| crystal | space group | theory | optical dielectric constant |
|---|---|---|---|
| Na2Co(SeO4)2·2H2O | P-1 | ML-HSE | 2.65 |